Hf0.75Ru0.25S1.96 has an ML-estimated electronic dielectric constant of approximately 12.3.
Tl₂HgSnSe₄ has an ML-estimated electronic dielectric constant of approximately 8.0.